Q: What does ML-DFT-r2SCAN give for Li2CaZnI5Br (space group P4122)?
A: The shear modulus μ is 8 GPa.

Q: What does ML-r2SCAN+rVV10 give for Ca2GdScZn4B6O18 (space group R-3)?
A: The shear modulus μ is 51 GPa.

Q: What does ML-DFT-PBEsol give for SnSe (space group R3m)?
A: The shear modulus μ is 24 GPa.

Task: estimate the ML-r2SCAN+rVV10 result for BiNdLaHO6 (space group P-1, No. 2).
Answer: shear modulus μ 38 GPa

Task: estimate the ML-DFT-r2SCAN result for SnNiY2 (space group P2_1/m, No. 11).
Answer: shear modulus μ 36 GPa

Task: estimate the ML-DFT-r2SCAN result for Au9Ni16Cu3Ga4 (space group Pmmn, No. 59).
Answer: shear modulus μ 49 GPa

Q: What does ML-DFT-r2SCAN give for Al2IrCr (space group Fm-3m, No. 225)?
A: The shear modulus μ is 94 GPa.

Task: estimate the ML-DFT-r2SCAN result for Ag3Ta (space group I4/mmm, No. 139).
Answer: shear modulus μ 43 GPa

Task: estimate the ML-r2SCAN+U result for MoV7Ni8Sr2Ba2O32 (space group P1, No. 1).
Answer: shear modulus μ 47 GPa

Q: What does ML-DFT-r2SCAN give for Mo4Ca5Ba7N16 (space group Cc, No. 9)?
A: The shear modulus μ is 31 GPa.

Q: What does ML-DFT-r2SCAN give for CaLaAl9Cu9Ag4 (space group Pm)?
A: The shear modulus μ is 51 GPa.

Task: estimate the ML-r2SCAN+rVV10 result for Mn2MoGe (space group I4/mmm).
Answer: shear modulus μ 70 GPa